Neural-network predictions (not simulated directly):

[ML-r2SCAN+rVV10 with HSE06 band edges] film of CsCuO(110) on ZnAl2S4(110), coincidence cell 2: valence band step from ZnAl2S4 to CsCuO = 2.84 eV
[ML-r²SCAN] Zr3Co4B6Ru2 (space group P2/m, No. 10), neutral B monovacancy (V(B)), B-rich: E_form = 1.83 eV